Machine-learning estimates for possibly hypothetical materials (not calculations).

Ga6Fe2Zr3 in No. 59 / ML-r²SCAN / Poisson ratio (ν) 0.248
RuAgCuTi2 in No. 63 / ML-r²SCAN / lowest plasmon energy 12.0 eV
AgTmS2 in No. 109, sulfur antisite on the silver site (SAg), in the growth regime where the defect forms most readily / ML-r2SCAN+rVV10 with HSE06 band edges (remark: further charges may be stable) / formation energy in the +2 charge state with the Fermi level at the valence band maximum 1.41 eV
Pd2IrAl6Ta3 in No. 42 / ML-r²SCAN / density of states at the Fermi level 0.367 per eV per atom
Nb2O3(TeO4)2 in C2/c / ML-r²SCAN / birefringence Δn 0.149
Pa3ZrO8 in No. 166 / ML-r²SCAN / 650 nm reflectance 13.7 %
Sc14K7GeN7O16 in No. 164 / ML-r2SCAN+rVV10 shifted to the HSE06 gap / birefringence Δn at long wavelengths 0.100
Cd4Te2SeS in No. 63, sulfur antisite on the cadmium site (SCd) / ML-DD-RSH-CAM (remark: further charges may be stable) / E_c − ε(0/+) 1.26 eV